Properties predicted by machine learning for materials that may not exist (not first-principles results).

Formula; Space group; Functional; Single-crystal elastic constant C13 [GPa]
Mg2Mo5B4; Fmmm; ML-DFT (r2SCAN); 114